# Predictions of a model fitted to DFT for possibly hypothetical materials

AlGa$_5$Ag$_2$Sn$_2$Pd$_2$ (space group #166)
functional: ML-DFT (r2SCAN)
Young's modulus: 58 GPa

Ti$_4$InGaSi$_4$As$_8$S$_8$ (space group #216)
functional: ML-DFT (r2SCAN)
Young's modulus: 81 GPa

Y9Mg7Co5Ge11 (space group I4/mmm)
functional: ML-DFT (r2SCAN)
Young's modulus: 143 GPa

Ti$_4$Fe$_3$Al (space group #123)
functional: ML-DFT (r2SCAN)
Young's modulus: 183 GPa

KLuMnWO$_6$ (space group #4)
functional: ML-r2SCAN+U
Young's modulus: 139 GPa

Dy$_2$ZrP (space group #63)
functional: ML-DFT (r2SCAN)
Young's modulus: 121 GPa

MgZrO3 (space group R3c)
functional: ML-r2SCAN+U
Young's modulus: 230 GPa

Ba2MnSnO6 (space group P4/mmm)
functional: ML-r2SCAN+U
Young's modulus: 261 GPa

Li$_2$Ni$_6$Sb$_3$Te$_7$ (space group #194)
functional: ML-DFT (r2SCAN)
Young's modulus: 77 GPa

Ba2La2Mg15 (space group R-3m)
functional: ML-DFT (r2SCAN)
Young's modulus: 50 GPa

NaLi$_3$W$_4$O$_{12}$ (space group #156)
functional: ML-DFT (r2SCAN)
Young's modulus: 261 GPa

Ir$_3$Pt$_2$P$_2$ (space group #47)
functional: ML-DFT (r2SCAN)
Young's modulus: 204 GPa